Approximate values from a learned model for real and hypothetical materials (not calculations).

ML-r²SCAN+rVV10 run on Na3In15Se16S8 [Fmm2] finished: estimated derivative of the band gap with respect to ln V = -0.30 eV
ML-r²SCAN+rVV10 run on KBiSnS4 [Imma] finished: estimated derivative of the band gap with respect to ln V = 0.12 eV